Surrogate-model predictions

crystal	symmetry	case	theory	remark	transition level ε(0/1−) measured down from the CBM [eV]
ZrSiO$_4$	I4$_1$/amd	substitutional hafnium impurity at the zirconium site paired with a substitutional niobium impurity at the silicon site (Hf$_{\mathrm{Zr}}$–Nb$_{\mathrm{Si}}$)	ML-estimated DFT-HSE06	shallow levels aren't counted	1.03
Ge-I	-	substitutional aluminum atom paired with a substitutional indium atom (Al$_{\mathrm{Ge}}$–In$_{\mathrm{Ge}}$)	surrogate DFT-HSE06	shallow levels aren't counted	0.6